A machine-learned model estimated all of the following values to approximate the stated functional; they are not calculations or measurements. Some random noise has been added.

For the E_b (positive means attraction) for neutral defects for the Se–C complex (Se_O–C_O) in anatase TiO2 (I41/amd), the surrogate HSE06 value is about 1.1 eV.
For the Mo(110)/Y2Si2O7(110) interface with a sheet density of 1.3e15 C atoms per cm² (remark: this method failed a lab check: a work of adhesion's change between two substrates), surrogate r²SCAN+rVV10 gives the relaxed separation work as 0.2 J/m².
At the surrogate HSE06 level, the association energy for neutral defects (isolated defects minus complex) for the copper–cobalt complex (Cu_Sn–Co_i) in rutile stannic oxide is 3.5 eV.
Within the surrogate r²SCAN+rVV10 approximation, the impurity-modified work of separation for Ta(110) on MoN(10-10) with an amount of H equivalent to 0.56 ML where the two meet (remark: this method has passed no lab check, and failed one on pairs that react) takes the value 3.07 J/m².
Within surrogate r2SCAN, the segregation energy (best interface site versus semiconductor bulk, negative values favour pile-up) for interstitial Ru at the interface of ScSb on Si(001) (remark: an idealized interface) comes to -1.65 eV.
The surrogate r2SCAN functional places the interfacial segregation energy for an interstitial vanadium atom at the interface between CoSi and Ge(111) (remark: an idealized interface) at about -2.79 eV.
